Predictions of a model fitted to DFT for materials that may not exist (not simulated directly).

ML-HSE06 run on LuLiO2 [R-3m], (11-20) surface, from the bulk band edges finished: valence band maximum below the vacuum level = 5.68 eV
ML-r2SCAN+U run on Na2Ga(SeO4)2·2H2O [P-1], at 300 K finished: phonon thermal conductivity of the isotopically pure crystal = 1.83 W m-1 K-1
ML-r²SCAN run on a-SiO2/a-HfO2 interface with Lu–Ag oxide interlayer (cation ratio 75:25) (remark: a learned potential made the glass; this method failed a lab check; the HfO2 is largely crystalline) finished: threshold voltage shift = -0.592 V
ML-HSE06 run on La(OH)Se [P21/m] finished: predicted band-gap energy = 3.34 eV
ML-r2SCAN+rVV10 run on Ag(111)/SrMoO3(110) stack (remark: this method failed a lab check) finished: ideal work of separation = 1.06 J m-2
ML-r2SCAN+rVV10 with HSE06 band edges run on ScPt3(110) (Pm-3m) on top of AsS2(100) (P2_1) (remark: this method failed a lab check) finished: Schottky barrier to the conduction band = 0.93 eV
ML-r2SCAN+D4 run on LiPa3O8(103) surface [I4/mmm] finished: surface energy = 0.99 J m-2
ML-r2SCAN+U run on PrLu3V4O12 [Ccc2] finished: m_e* = 11.4 m0
ML-r²SCAN run on non-crystalline Zr–Fe–Ta (50 at.% Zr, 36 at.% Fe and 14 at.% Ta) (remark: a learned potential made the glass; the modulus is about 15% above a fully relaxed glass's) finished: modulus of elasticity = 80 GPa
ML-r2SCAN+rVV10 with HSE06 band edges run on CdZnSe2 [Cm], point defect H_i, in the growth that favours it most (remark: further charges may be stable) finished: defect formation energy E^f for a mid-gap Fermi level = 1.69 eV
ML-r2SCAN+rVV10 run on Sc2SeS2 [I4_1md], at 300 K finished: phonon thermal conductivity of the isotopically pure crystal = 6.1 W m-1 K-1
ML-r²SCAN run on Li4TaAsSeO10 [Pmc2_1] finished: rigidity modulus = 44.0 GPa